Estimates for ideal, clean interfaces

[ML-predicted r2SCAN+rVV10] ThN(100) covered by HfB2(0001): work of separation = 3.7 J/m²
[ML-predicted r2SCAN+rVV10] CaZrO3(010) covered by Sr3Ti2O7(001): work of separation = 2.6 J/m²
[ML-predicted r2SCAN+rVV10] CuGaSe2(101) covered by NbP(101) (remark: this method failed a lab check: work of separation): work of separation = 2 J/m²
[ML-predicted r2SCAN+rVV10] ThTe(110) covered by MnPt(101): work of separation = 2.5 J/m²
[ML-predicted r2SCAN+rVV10] Sc2Si2O7(010) covered by BaNiO3(10-10): work of separation = 0.7 J/m²
[ML-predicted r2SCAN+rVV10] SrZn2As2(10-11) covered by NbO(100) (remark: this method failed a lab check: work of separation): work of separation = 1.3 J/m²
[ML-predicted r2SCAN+rVV10] Pnma Ni3B(001) on P63/mmc PtSb(10-10): work of separation = 2.5 J/m²
[ML-predicted r2SCAN+rVV10] Ta3I7(001) covered by CsPbF3(100): work of separation = 0.2 J/m²
[ML-predicted r2SCAN+rVV10] hexagonal CdSe(11-20) covered by Fe(110) (remark: this method failed a lab check: work of separation): work of separation = 1.5 J/m²
[ML-predicted r2SCAN+rVV10] FePt(100) covered by TaGe2(10-11): work of separation = 3.9 J/m²
[ML-predicted r2SCAN+rVV10] NiSb2(101) covered by Ca(100): work of separation = 1.8 J/m²
[ML-predicted r2SCAN+rVV10] P63/mmc Ru(10-10) on Pnnm FeAs2(010) (remark: this method failed a lab check: work of separation): work of separation = 3.2 J/m²
[ML-predicted r2SCAN+rVV10] HoS(100) covered by Mo2N(100): work of separation = 2 J/m²
[ML-predicted r2SCAN+rVV10] hexagonal BN(0001) covered by PbF4(001): work of separation = 0.4 J/m²
[ML-predicted r2SCAN+rVV10] SrHg(111) covered by hexagonal Co(0001): work of separation = 2.1 J/m²
[ML-predicted r2SCAN+rVV10] SmRh(110) covered by NbP(101): work of separation = 3.1 J/m²
[ML-predicted r2SCAN+rVV10] SrN2O6(100) covered by CrB4(100) (remark: this method failed a lab check: work of separation): work of separation = 2.3 J/m²
[ML-predicted r2SCAN+rVV10] hexagonal MoS2(0001) covered by Li2S(111): work of separation = 0.3 J/m²
[ML-predicted r2SCAN+rVV10] YB2(10-11) covered by MoSi2(001): work of separation = 2.7 J/m²
[ML-predicted r2SCAN+rVV10] K2Te(111) covered by Pd3Sn(111) (remark: this method failed a lab check: work of separation): work of separation = 0.7 J/m²
[ML-predicted r2SCAN+rVV10] Ba3In2O6(001) covered by Ag(100) (remark: this method failed a lab check: work of separation): work of separation = 0.8 J/m²
[ML-predicted r2SCAN+rVV10] LiBr(110) covered by RbCl(100): work of separation = 0.2 J/m²
[ML-predicted r2SCAN+rVV10] Pnma Ir2Si(001) on Pm-3m ScRh3(100): work of separation = 4.2 J/m²
[ML-predicted r2SCAN+rVV10] RbH(110) covered by TaRuSb(110): work of separation = 1.5 J/m²
[ML-predicted r2SCAN+rVV10] P-6m2 WC(11-20) on Pca21 HfO2(210) (remark: this method failed a lab check: work of separation): work of separation = 2.5 J/m²
[ML-predicted r2SCAN+rVV10] MgGeP2(110) covered by FePt(001) (remark: this method failed a lab check: work of separation): work of separation = 3.2 J/m²
[ML-predicted r2SCAN+rVV10] P6/mmm HfB2(0001) on P-3m1 CaI2(0001) (remark: this method failed a lab check: work of separation): work of separation = 0.4 J/m²
[ML-predicted r2SCAN+rVV10] I4/mmm Hf3Te2(001) on P42/mnm MoO2(001): work of separation = 0.7 J/m²
[ML-predicted r2SCAN+rVV10] KAlF4(001) covered by PdHg(101) (remark: this method failed a lab check: work of separation): work of separation = 0.2 J/m²
[ML-predicted r2SCAN+rVV10] R-3m Pt3Te4(0001) on P63/mmc Re(10-11): work of separation = 2.3 J/m²
[ML-predicted r2SCAN+rVV10] Mo(110)/Ti-terminated Ti5Si3(0001) interface (remark: this method has passed no lab check, and failed one on pairs that react): work of separation = 3.8 J/m²
[ML-predicted r2SCAN+rVV10] Li(110)/Si-terminated Mo3Si(110) interface (remark: this method has passed no lab check, and failed one on pairs that react): work of separation = 2.2 J/m²